According to ML-r²SCAN on a learned potential's paths, vacancy-mediated tantalum self-diffusion in trigonal S1 Ta2 (P-31m) (path: the easiest) has a migration barrier E_m of 2.42 eV.